Values estimated by a neural network for possibly hypothetical materials (not first-principles results)

Within ML-r2SCAN shifted to the HSE06 gap, tetragonal GdBi₂O₄Cl (P4/mmm) is found to have a long-wavelength refractive index of 2.24. rhombohedral Na₂CeW₃O₁₂ (R-3m) was studied in ML-r2SCAN shifted to the HSE06 gap, where its long-wavelength refractive index equals 2.11.